Machine-learning estimates, not calculations

## diamond (C), C_i-Na_i complex
surrogate HSE06 results
complex binding energy for total charge +1: 1.38 eV

## wurtzite GaN, nearest-neighbour configuration of Ge occupying one Ga site and Cu substituting for Ga
ML-estimated HSE06 results
neutral binding energy: 3.05 eV